- a-Zr₀.₅₄Al₀.₂₈B₀.₁₈O₁.₇₇: ML-r2SCAN with HSE06's shift (remark: a learned potential made the glass; this method failed a lab check) predicted Tauc optical gap 5.3 eV